compound  symmetry  method  result
Ca2MoF8  C2/m  ML-r2SCAN+U  mh* 17.1 m_e
K2B4N5H  Pnma  ML-r2SCAN meta-GGA  mh* 2.34 m_e
Zn5In4Ga4S17  I-4  ML-HSE06 with spin-orbit coupling where it matters, averaged at 300 K, over all directions  average hole effective mass (HSE06) 1.48 m_e
β-hafnium nitride chloride  -  ML-r2SCAN+rVV10  mh* 1.13 m_e
Sr2MnTiO6  Pm-3m  ML-r2SCAN+U  mh* 1.75 m_e
CsCu2F5  P2_1/c  ML-r2SCAN meta-GGA  mh* 17.4 m_e
RbNaGa2I8  I-4  ML-r2SCAN+rVV10  mh* 2.58 m_e
HgSO3  P2_1/m  ML-r2SCAN meta-GGA  mh* 1.53 m_e
V(C4O4)(OH)·3H2O  P-1  ML-r2SCAN+U+rVV10  mh* 8.2 m_e
WOF3  C2/m  ML-r2SCAN+U+rVV10  mh* 2.71 m_e
BaLu6Ge7O24  P2_1/m  ML-r2SCAN meta-GGA  mh* 11.4 m_e
K4NiAs2  R-3m  ML-r2SCAN+rVV10  mh* 4.9 m_e